Q: What does an ML model of a dielectric-dependent hybrid + spin-orbit coupling give for a BaZrxTi1−xO3 (x = 0.5)/KNbO3 heterostructure on a (001) K0.5Ag0.5Ta0.25Sb0.75O3 substrate (remark: this method failed a lab check)?
A: The CBM of the second layer relative to the first layer is -1.2 eV.

Task: estimate the ML model of a dielectric-dependent hybrid + spin-orbit coupling result for β-Ga2O3/β-In0.5Ga1.5O3 on β-Al0.75In0.25GaO3(001) (remark: this method failed a lab check).
Answer: CBM of the second layer relative to the first layer -0.3 eV

Q: What does an ML model of a dielectric-dependent hybrid + spin-orbit coupling give for a LaGaxSc1−xO3 (x = 0.25)/BiLuO3 heterostructure on a (001) LaScO3 substrate (remark: this method failed a lab check)?
A: The CBM of the second layer relative to the first layer is -1.7 eV.

Task: estimate the ML model of a dielectric-dependent hybrid + spin-orbit coupling result for a KTaO3/PbSnO3 heterostructure on a (001) Sr0.5Pb0.5SnO3 substrate (remark: this method failed a lab check).
Answer: CBM of the second layer relative to the first layer -0.1 eV

Task: estimate the ML model of a dielectric-dependent hybrid + spin-orbit coupling result for β-Ga2O3/β-Al1.5Ga0.5O3 on β-Ga2O3(010) (remark: this method failed a lab check).
Answer: CBM of the second layer relative to the first layer 1.5 eV

Q: What does an ML model of a dielectric-dependent hybrid + spin-orbit coupling give for a Ba0.5Ca0.5Hf0.25Sn0.75O3/SrTiO3 heterostructure on a (001) GdScO3 substrate (remark: this method failed a lab check)?
A: The CBM of the second layer relative to the first layer is -0.9 eV.

Q: What does an ML model of a dielectric-dependent hybrid + spin-orbit coupling give for a PbTiO3/LaGaO3 heterostructure on a (001) NaNbO3 substrate (remark: this method failed a lab check)?
A: The CBM of the second layer relative to the first layer is 2.2 eV.

Task: estimate the ML model of a dielectric-dependent hybrid + spin-orbit coupling result for a β-Al1.25In0.25Ga0.5O3/β-(AlxGa1−x)2O3 (x = 0.125) heterostructure on a (−201) β-Al0.75Ga1.25O3 substrate (remark: this method failed a lab check).
Answer: CBM of the second layer relative to the first layer -0.6 eV

Task: estimate the ML model of a dielectric-dependent hybrid + spin-orbit coupling result for a BaSnO3/KNbO3 heterostructure on a (001) PbZrO3 substrate (remark: this method failed a lab check).
Answer: CBM of the second layer relative to the first layer 0.1 eV

Q: What does an ML model of a dielectric-dependent hybrid + spin-orbit coupling give for a SrZrxTi1−xO3 (x = 0.5)/KNbO3 heterostructure on a (001) SrZrO3 substrate (remark: this method failed a lab check)?
A: The CBM of the second layer relative to the first layer is -1.3 eV.

Q: What does an ML model of a dielectric-dependent hybrid + spin-orbit coupling give for a β-Al1.25In0.25Ga0.5O3/β-Al1.25In0.5Ga0.25O3 heterostructure on a (001) β-Al0.25In0.25Ga1.5O3 substrate (remark: this method failed a lab check)?
A: The CBM of the second layer relative to the first layer is -0.2 eV.

Task: estimate the ML model of a dielectric-dependent hybrid + spin-orbit coupling result for a SrSnO3/BaZrxTi1−xO3 (x = 0.5) heterostructure on a (001) NaNbO3 substrate (remark: this method failed a lab check).
Answer: CBM of the second layer relative to the first layer 0.1 eV

Q: What does an ML model of a dielectric-dependent hybrid + spin-orbit coupling give for a LaAlxY1−xO3 (x = 0.25)/PbSnO3 heterostructure on a (001) SrTiO3 substrate (remark: this method failed a lab check)?
A: The CBM of the second layer relative to the first layer is -3.1 eV.

Q: What does an ML model of a dielectric-dependent hybrid + spin-orbit coupling give for β-Al0.5Ga1.5O3/β-AlIn0.5Ga0.5O3 on β-Al0.75Ga1.25O3(001) (remark: this method failed a lab check)?
A: The CBM of the second layer relative to the first layer is -0.3 eV.

Q: What does an ML model of a dielectric-dependent hybrid + spin-orbit coupling give for a Ba0.5Pb0.5Hf0.25Ti0.75O3/SrxPb1−xSnO3 (x = 0.5) heterostructure on a (001) BiSc0.75In0.25O3 substrate (remark: this method failed a lab check)?
A: The CBM of the second layer relative to the first layer is 0.4 eV.

Q: What does an ML model of a dielectric-dependent hybrid + spin-orbit coupling give for a K0.5Ag0.5Nb0.75Sb0.25O3/KTaxNb1−xO3 (x = 0.75) heterostructure on a (001) NaNbO3 substrate (remark: this method failed a lab check)?
A: The CBM of the second layer relative to the first layer is 0.3 eV.